crystal  symmetry  theory  result
scandium bismuth oxide (Sc3BiO6)  Ia-3, No. 206  ML-DFT-HSE06  total magnetic moment per atom 0.00 Bohr magnetons per atom
rock-salt MgO(100) with an orthorhombic PbZrO3(011) overlayer  -  ML-r2SCAN+rVV10  shortest interfacial contact distance 2.0 angstrom
Au6AlSn intermetallic  P4/mmm, No. 123  ML-DFT-r2SCAN  estimated SOC-corrected band gap 0.0 eV
Ho4ErSi3Ni3Rh4  I4/mmm, No. 139  ML-DFT-r2SCAN  solar absorptance of an opaque sample 45 %
niobium selenide (Nb2Se5)  Pm, No. 6  ML-DFT-r2SCAN  phonon free energy Fph(100 K) 27 meV/atom
Ba7Fe3Cu6Te14Se4  P1, No. 1  ML-r2SCAN+rVV10  maximum integrated spin magnetization within an atomic sphere 3.4 Bohr magnetons
Y7Mg42MnV7Pd  P1  ML-DFT-r2SCAN  absolute spin polarisation at the Fermi level 2 %
calcium palladium oxide (Ca5Pd3O12)  P-62m, No. 189  ML-DFT-r2SCAN  elastic stiffness constant C44 55 GPa
nickel magnesium oxide (Ni5Mg3O12)  P1, No. 1  ML-r2SCAN+U  μ0M 0.01 T
manganese tantalum sulfide (Mn4Ta2S9)  P-1, No. 2  ML-r2SCAN+U  bulk modulus 53 GPa
Sr21Ga2FeCl9O30  P-1, No. 2  ML-r2SCAN+U shifted to the HSE06 gap  589 nm refractive index 1.8
zinc indium cobalt germanide (Zn12In7Co14Ge7)  P3m1, No. 156  ML-DFT-r2SCAN  energy advantage of parallel spin alignment over the best alternative arrangement -8 meV per magnetic atom
Ti5PdRu2 intermetallic  I4/mmm, No. 139  ML-DFT-r2SCAN  DOS at the Fermi level 0.60 per eV per atom
RbBaTaNb4O9  P4mm, No. 99  ML-DFT-r2SCAN  Young's modulus 282 GPa
YMnPd6 intermetallic  P4/mmm, No. 123  ML-DFT-r2SCAN  (ρλ)_max (worst transport axis) 16 ×10⁻¹⁶ Ω m²
YAg3Sc2 intermetallic  Cmmm, No. 65  ML-DFT-r2SCAN  position of the reflectivity dip 473 nm